Output of a DFT surrogate for materials that may not exist (not first-principles results)

When ScCo12B6 in R-3m is calculated with ML-r²SCAN, the shear modulus is 116 GPa.
We ran ML-r²SCAN on crystalline GaC on top of HfO2 (remark: a learned potential made the glass; this method failed a lab check) and found that its EWF is 3.91 eV.